Estimated by a model fitted to DFT

Compound  Functional  Remark  Result
P4/mmm CoPt(101) on Fm-3m HfB12(111)  estimated r2SCAN+rVV10  -  work of interfacial separation 4.87 J/m^2
film of hexagonal Co(10-11) on Al(111)  estimated r2SCAN+rVV10  -  work of interfacial separation 4.19 J/m^2
film of Ti2AlN(0001) on PrH2(111)  estimated r2SCAN+rVV10  -  work of interfacial separation 2.42 J/m^2
Pb(001) bonded to PtCoO2(01−12) (delafossite type)  estimated r2SCAN+rVV10  this method has passed no lab check, and failed one on pairs that react  work of separation (WoS) 1.34 J/m^2
film of MoSi2(101) on Sr(10-10)  estimated r2SCAN+rVV10  -  work of interfacial separation 2.1 J/m^2
film of MnAl(001) on FeAl3Si2(100)  estimated r2SCAN+rVV10  -  work of interfacial separation 3.3 J/m^2
film of Ti3Se4(10-10) on TlF(100)  estimated r2SCAN+rVV10  this method failed a lab check: work of separation  work of interfacial separation 0.8 J/m^2
I-43d Y2C3(100) on Cmcm ZrGe2(010)  estimated r2SCAN+rVV10  -  work of interfacial separation 2.26 J/m^2
film of KCl(100) on BP(100)  estimated r2SCAN+rVV10  -  work of interfacial separation 0.2 J/m^2
film of Pt(100) on CsF(110)  estimated r2SCAN+rVV10  this method failed a lab check: work of separation  work of interfacial separation 0.61 J/m^2
I41/amd Sn(110) on P4/nmm LaCuOS(101)  estimated r2SCAN+rVV10  this method failed a lab check: work of separation  work of interfacial separation 0.7 J/m^2
film of Ag2F(01-11) on AlSb(110)  estimated r2SCAN+rVV10  this method failed a lab check: work of separation  work of interfacial separation 1.77 J/m^2